Learned estimates of DFT results for real and hypothetical materials (not first-principles results)

A (1 1 0)-oriented surface of lanthanum manganese oxide (LaMn3O4) (space group Pm-3n) was studied in an ML model of the study of adsorption in HSE06+D4 (starting from r2SCAN's structures), where its HSE06-D4 adsorption energy of NH3 equals -1.05 eV.
Within ML-r2SCAN, a neutral N vacancy in lanthanum zirconium nitride (LaZr2N3) (space group P312) (N-rich conditions) is found to have an energy of formation of 3.87 eV.